# Properties predicted by machine learning for known or invented materials (not first-principles results)

ML-HSE06 run on Rb₃UMo₂OsRu₂O₁₈ in P-1 finished: predicted electronic band gap = 1.59 eV
ML-HSE06 run on In3Ag4Pd2F17 in F-43m finished: predicted electronic band gap = 2.61 eV
ML-HSE06 run on Lu₄Zr₃O₁₂ in P-1 finished: predicted electronic band gap = 5.91 eV
ML-HSE06 run on NiPd₂S₆ in P-31m finished: predicted electronic band gap = 0.00 eV
ML-HSE06 run on BiMgO₃ in R3 finished: predicted electronic band gap = 2.14 eV
ML-HSE06 run on Zr₃Ge₁₀Pt₅O₃₆ in P2₁/c finished: predicted electronic band gap = 3.30 eV
ML-GW (G0W0@r2SCAN) run on BaAuGaSe3 in C2/m finished: predicted electronic band gap = 2.06 eV
ML-HSE06 run on Sn2GeAs4 in P-1 finished: predicted electronic band gap = 0.44 eV
ML-HSE06 run on Mg(H₂SO₄)₂(HSO₄)₂ in P-1 finished: predicted electronic band gap = 8.15 eV
ML-DD-RSH-CAM with spin-orbit coupling run on Ba₅RaMg₂Hf₄O₁₆ in C2 finished: predicted electronic band gap = 6.43 eV
ML-HSE06 run on YAsO3 in R3m finished: predicted electronic band gap = 5.58 eV
ML-DD-RSH-CAM with spin-orbit coupling run on Sr₄LiSc₁₂In₃N₁₈ in Cc finished: predicted electronic band gap = 2.52 eV
ML-HSE06+D3 run on Al₃GaBi₉Sb₃Se₂₄ in P222₁ finished: predicted electronic band gap = 1.43 eV
ML-HSE06 run on Cs₂PbF₆ in P-3m1 finished: predicted electronic band gap = 5.78 eV
ML-HSE06 run on C6H16MgO8 in P21/c finished: predicted electronic band gap = 7.09 eV
ML-DD-r2SCANH with spin-orbit coupling run on Mg₅PtNb₁₂O₃₆ in P-1 finished: predicted electronic band gap = 2.89 eV
ML-G0W0 with spin-orbit coupling run on CsNaMgO₂ in C2/c finished: predicted electronic band gap = 5.39 eV
ML-HSE06 run on BaPd₂S₃ in P4₁2₁2 finished: predicted electronic band gap = 1.92 eV
ML-HSE06 run on K4Ti3S14 in C2/c finished: predicted electronic band gap = 2.18 eV
ML-HSE06 run on CrV₂O₆(IO₃) in Pbcm finished: predicted electronic band gap = 2.53 eV
ML-QSGW run on Fr₂GaF₅ in P4/mmm finished: predicted electronic band gap = 10.69 eV
ML-HSE06 run on C₁₃H₁₀Cl₂N₂O in P1 finished: predicted electronic band gap = 4.01 eV
ML-HSE06 run on RuPbS in Pmn21 finished: predicted electronic band gap = 0.06 eV
ML-HSE06 run on Rb₃CeSc₂Te₆ in C2/m finished: predicted electronic band gap = 2.21 eV